Surrogate-model predictions

With ML-estimated r2SCAN+rVV10, we obtain for a film of Cmcm Pd3Te2(021) on Cmcm CaTi2O4(001) an ideal work of separation (W_sep) of 1.6 J/m^2. Calculations on a film of P63/m Si3N4(10-10) on F-43m BAs(110) with ML-estimated r2SCAN+rVV10 yield an ideal work of separation (W_sep) of 1.6 J/m^2. Calculations on a film of Pm-3m SrMg(111) on I41/amd Mo2N(001) with ML-estimated r2SCAN+rVV10 yield an ideal work of separation (W_sep) of 2.3 J/m^2. Calculations on a film of R-3 CrCl3(0001) on P63/mmc K3Sb(0001) with ML-estimated r2SCAN+rVV10 yield an ideal work of separation (W_sep) of 0.3 J/m^2. Calculations on a film of Pnma YScO3(001) on Pnma SrSnO3(001) with ML-estimated r2SCAN+rVV10 yield an ideal work of separation (W_sep) of 3.3 J/m^2. With ML-estimated r2SCAN+rVV10, we obtain for Pnma PtGe(001) on Fm-3m Rb2O(111) (remark: this method failed a lab check: work of separation) an ideal work of separation (W_sep) of 0.5 J/m^2. Calculations on a film of Pm-3m TlBr(110) on Pnma SrZrO3(010) with ML-estimated r2SCAN+rVV10 yield an ideal work of separation (W_sep) of 0.8 J/m^2. With ML-estimated r2SCAN+rVV10, we obtain for a film of R-3m Ge4As2Te7(0001) on Fm-3m Cs2PbCl6(110) an ideal work of separation (W_sep) of 0.3 J/m^2. With ML-estimated r2SCAN+rVV10, we obtain for Fm-3m TbTe(100) on Fm-3m NaBr(100) (remark: this method failed a lab check: work of separation) an ideal work of separation (W_sep) of 0.5 J/m^2. Calculations on a film of R32 Ni3Se2(01-12) on Fm-3m Pb(110) with ML-estimated r2SCAN+rVV10 yield an ideal work of separation (W_sep) of 1.2 J/m^2. With ML-estimated r2SCAN+rVV10, we obtain for a film of Fm-3m Pt(111) on I-42d CaGeN2(100) (remark: this method failed a lab check: work of separation) an ideal work of separation (W_sep) of 2.8 J/m^2. With ML-estimated r2SCAN+rVV10, we obtain for a film of Fd-3m HfMo2(111) on Imm2 Cu2GeTe3(121) an ideal work of separation (W_sep) of 3.7 J/m^2. Calculations on the scheelite-type CaMoO4(001)–Sr(001) interface with ML-estimated r2SCAN+rVV10 (remark: this method failed a lab check: a work of adhesion's change between two substrates) yield a separation work of 1 J/m^2. With ML-estimated r2SCAN+rVV10, we obtain for Pm-3m BaZrO3(100) on F-43m NbFeSb(100) an ideal work of separation (W_sep) of 1.6 J/m^2. Calculations on P63/mmc Sr(10-11) on P63/mmc ZrNi3(10-11) with ML-estimated r2SCAN+rVV10 yield an ideal work of separation (W_sep) of 2.4 J/m^2. Calculations on the Ga2O3(010) (β-gallia type)–TiN(001) interface with ML-estimated r2SCAN+rVV10 (remark: this method failed a lab check: a work of adhesion's change between two substrates) yield a separation work of 2 J/m^2. With ML-estimated r2SCAN+rVV10, we obtain for P63/mmc MnAs(10-10) on F-43m ZnSe(110) (remark: this method failed a lab check: work of separation) an ideal work of separation (W_sep) of 0.4 J/m^2. Calculations on a film of Pnma Nb2C(011) on Fd-3m Ti2C(111) with ML-estimated r2SCAN+rVV10 yield an ideal work of separation (W_sep) of 4.1 J/m^2. With ML-estimated r2SCAN+rVV10, we obtain for a film of F-43m GaP(110) on P42/mnm TiO2(101) an ideal work of separation (W_sep) of 0.5 J/m^2. With ML-estimated r2SCAN+rVV10, we obtain for a film of I4/mcm Ir3Si(101) on P63/mmc Ti3AlC2(0001) an ideal work of separation (W_sep) of 6.2 J/m^2. With ML-estimated r2SCAN+rVV10, we obtain for a film of I41/amd Sn(100) on I-42d ZnSnAs2(101) (remark: this method failed a lab check: work of separation) an ideal work of separation (W_sep) of 0.6 J/m^2. With ML-estimated r2SCAN+rVV10, we obtain for a film of P63/mmc Ho(0001) on P-62m Pd2Si(10-10) an ideal work of separation (W_sep) of 3.9 J/m^2. Calculations on a film of R-3c Ga2O3(0001) on R-3m Ba3As2O8(0001) with ML-estimated r2SCAN+rVV10 yield an ideal work of separation (W_sep) of 1.3 J/m^2. With ML-estimated r2SCAN+rVV10, we obtain for P-3m1 Ag2F(10-10) on P63/mmc Hf(0001) an ideal work of separation (W_sep) of 4.3 J/m^2. With ML-estimated r2SCAN+rVV10, we obtain for a film of C2/m TaSb2(001) on Cmcm ZrSi2(021) an ideal work of separation (W_sep) of 2.6 J/m^2. Calculations on a film of R-3m KYS2(0001) on Cmc21 Cs2Se3(110) with ML-estimated r2SCAN+rVV10 yield an ideal work of separation (W_sep) of 0.5 J/m^2. With ML-estimated r2SCAN+rVV10, we obtain for Ccce AuSn4(010) on Fm-3m VN(100) an ideal work of separation (W_sep) of 0.9 J/m^2. With ML-estimated r2SCAN+rVV10, we obtain for P-62m Pt2Ge(10-11) on Pm-3m TmIn3(110) an ideal work of separation (W_sep) of 3.1 J/m^2. With ML-estimated r2SCAN+rVV10, we obtain for P4/nmm TaMoN(001) on Fm-3m Ca(100) an ideal work of separation (W_sep) of 1.4 J/m^2. With ML-estimated r2SCAN+rVV10, we obtain for a film of Im-3m Na(100) on Fm-3m K2Te(111) (remark: this method failed a lab check: work of separation) an ideal work of separation (W_sep) of 0.2 J/m^2. With ML-estimated r2SCAN+rVV10, we obtain for Fm-3m TiN(100) on P63/mmc Os(10-10) an ideal work of separation (W_sep) of 3.1 J/m^2. With ML-estimated r2SCAN+rVV10, we obtain for the FeB-type HfSi(210)–Cr(110) interface (remark: this method has passed no lab check, and failed one on pairs that react) a separation work of 3.7 J/m^2.